Estimated by a model fitted to DFT

- Fm-3m platinum(100)/Cmc2_1 barium zinc fluoride (010) interface: estimated r²SCAN+rVV10 (remark: this method failed a lab check: work of separation) ideal work of separation 0.5 J/m^2
- Pm-3m TbHg(111)/Pm-3m TbZn(100) interface: estimated r²SCAN+rVV10 ideal work of separation 2.2 J/m^2
- Fm-3m thorium monophosphide (100)/P6_3/mmc carbon(0001) interface: estimated r²SCAN+rVV10 ideal work of separation 0.4 J/m^2
- P4/nmm lanthanum copper oxyselenide (102)/Pa-3 platinum diarsenide (100) interface: estimated r²SCAN+rVV10 ideal work of separation 0.9 J/m^2